Predictions of a model fitted to DFT for known or invented materials (not calculations)

With ML-r2SCAN meta-GGA, we obtain for CaLaCuSe2S [Cmcm] an estimated dE_g/d ln V of 1.09 eV.
Calculations on niobia [C2/c] with ML-r2SCAN meta-GGA yield a density ρ of 5.19 g/cm3.
With ML-r2SCAN meta-GGA, we obtain for NaCa2ReN4 [P21/m] an estimated electronic band gap Eg with SOC included of 2.48 eV.
With ML-r2SCAN meta-GGA, we obtain for lithium silver bismuth sulfide (LiAg2Bi3S6) [C2/m] a hole effective mass along c of 0.44 m_0.
Calculations on V(P) in Ca6Bi2AsP [P2_1/c] with ML-r2SCAN+rVV10 with HSE06 band edges (remark: further charges may be stable) yield a (+/0) level's depth below the conduction band minimum of 0.00 eV.
Calculations on Te3Cu2Au4 [R3] with ML-r2SCAN meta-GGA yield an atomic volume of 23.0 Å^3/atom.
With ML-r2SCAN meta-GGA, we obtain for the Mn-Al-Zn-Co compound Mn5Al3Zn3Co [P-43m] an ε″ (interband, 3 eV) of 13.4.
Calculations on the Co-Zn compound Co3Zn [Pm-3m] with ML-r2SCAN meta-GGA yield an estimated electronic band gap Eg with SOC included of 0.00 eV.
With ML-HSE06 hybrid DFT, we obtain for K2ZrSi2O7 [C2/c] an αe of 14.8 Å³ per formula unit.
Calculations on the V-Cr-Co-Pt compound VCrCo2Pt6 [R-3m] with ML-r2SCAN meta-GGA yield an ε″ (interband, 1 eV) of 61.
With ML-r2SCAN meta-GGA, we obtain for gallium hafnium oxide (Ga2HfO5) [Pbam] a magnetic moment per atom of 0.000 μB/atom.
With ML-r2SCAN meta-GGA, we obtain for zirconium manganese phosphide (ZrMn2P2) [I4/mmm] a cohesive energy Ec of 4.63 eV atom⁻¹.
Calculations on lutetium orthothiophosphate [P2_1/c] with ML-r2SCAN+rVV10 yield an estimated smallest valence-to-conduction band separation at the same k-point of 2.50 eV.
Calculations on cubic Nb3Ge (111) deposited on monoclinic ZrS3 (001) with ML-r2SCAN+rVV10 yield an interfacial dipole energy of -1.09 eV.
Calculations on the La-Ru-Sn compound LaRuSn2 [Cmcm] with ML-r2SCAN+rVV10 yield a density ρ of 8.39 g/cm3.
With ML-r2SCAN meta-GGA, we obtain for Y4NiPo [P2_1/m] a DOS at EF of 0.75 per eV per atom.